Estimates for ideal, clean interfaces

{"formula": "CsCl-type TmTl (110) deposited on cubic Pd16S7 (110)", "xc": "surrogate r2SCAN+rVV10", "work of separation [J/m²]": 3.16}
{"formula": "hexagonal Ti2InN (0001) deposited on CsCl-type TmTl (110)", "xc": "surrogate r2SCAN+rVV10", "work of separation [J/m²]": 3.02}
{"formula": "orthorhombic Rb2S3 (100) deposited on zinc-blende AlSb (110)", "xc": "surrogate r2SCAN+rVV10", "work of separation [J/m²]": 0.8}
{"formula": "cubic V3Sn (100) deposited on M-LiTa3O8 (110)", "xc": "surrogate r2SCAN+rVV10", "remark": "this method failed a lab check: work of separation", "work of separation [J/m²]": 1.74}
{"formula": "cubic YH2 (111) deposited on cubic LaTe (100)", "xc": "surrogate r2SCAN+rVV10", "work of separation [J/m²]": 0.94}
{"formula": "P4/mbm Nb3Si2(110) on Fm-3m Al(100)", "xc": "surrogate r2SCAN+rVV10", "work of separation [J/m²]": 3.28}
{"formula": "YTaO4 (010) with a Sr (111) overlayer", "xc": "surrogate r2SCAN+rVV10", "remark": "this method failed a lab check: a work of adhesion's change between two substrates", "work of separation [J/m²]": 0.87}
{"formula": "cubic Nb3Al2C (100) deposited on orthorhombic Ba2ZnSb2 (010)", "xc": "surrogate r2SCAN+rVV10", "remark": "this method failed a lab check: work of separation", "work of separation [J/m²]": 1.65}
{"formula": "tetragonal Sn (110) deposited on cubic V3Si (100)", "xc": "surrogate r2SCAN+rVV10", "work of separation [J/m²]": 2.88}
{"formula": "F-43m LiZnN(110) on Pca21 ZrO2(100)", "xc": "surrogate r2SCAN+rVV10", "work of separation [J/m²]": 1.32}
{"formula": "R-3m NaLuS2(0001) on Pmn21 Cu2HgSiSe4(010)", "xc": "surrogate r2SCAN+rVV10", "work of separation [J/m²]": 0.39}
{"formula": "cubic YMg (110) deposited on fcc Pd (111)", "xc": "surrogate r2SCAN+rVV10", "work of separation [J/m²]": 4.21}
{"formula": "orthorhombic YSi (001) deposited on tetragonal Rb2HgO2 (001)", "xc": "surrogate r2SCAN+rVV10", "remark": "this method failed a lab check: work of separation", "work of separation [J/m²]": 1.13}
{"formula": "β-Mo2N (001) deposited on tetragonal Nb3B2 (110)", "xc": "surrogate r2SCAN+rVV10", "work of separation [J/m²]": 4.36}
{"formula": "orthorhombic W2C (010) deposited on CsCl-type TbZn (110)", "xc": "surrogate r2SCAN+rVV10", "work of separation [J/m²]": 3.87}
{"formula": "bcc Nb (110) deposited on rock-salt ThP (100)", "xc": "surrogate r2SCAN+rVV10", "work of separation [J/m²]": 2.63}